crystal & space group & system & functional & WF [eV] \\
\hline
Li$_3$Ca$_6$Al & Cmmm & (151) face & ML-r2SCAN meta-GGA & 2.87 \\
Au$_4$Mn$_7$ & P$\bar{1}$ & (01$\bar{3}$) face & ML-r2SCAN meta-GGA & 4.33 \\
SrGa2Si2 & I4/mmm & (103) surface & ML-DFT (PBEsol) & 3.82 \\
CdZn & P4/nmm & (001) face & ML-r2SCAN+rVV10 & 4.04 \\
Ca$_5$C$_4$N & R$\bar{3}$m & (10$\bar{1}$10) face & ML-r2SCAN meta-GGA & 2.63 \\
BiMo$_2$O$_7$ & P$\bar{1}$ & (1$\bar{2}$0) face & ML-r2SCAN+rVV10 & 5.20 \\
BaSr$_5$Mn$_{20}$Si$_4$ & P4/mmm & (001) face & ML-r2SCAN meta-GGA & 2.14 \\
Ba$_5$W$_2$Bi$_6$ & Pbam & (010) face & ML-r2SCAN+rVV10 & 2.59 \\
Au$_2$ZrAl & Fm$\bar{3}$m & (110) face & ML-r2SCAN meta-GGA & 4.45 \\
Ta$_2$V$_3$Si & P6$_3$/mmc & (21$\bar{3}$0) face & ML-DFT (PBEsol) & 3.97 \\
Mo2Au & I-43d & (100) surface & ML-r2SCAN meta-GGA & 4.41 \\
Sc$_3$Co$_2$Ru & P4/mmm & (113) face & ML-r2SCAN meta-GGA & 3.60 \\